C6H5IN2O2 (space group P-1) by ML-r2SCAN+rVV10 => formation energy per atom -0.11 eV/atom
NbSBr (space group C2/m), (13-1) surface by ML-r2SCAN+D4 => surface energy 0.21 J m⁻²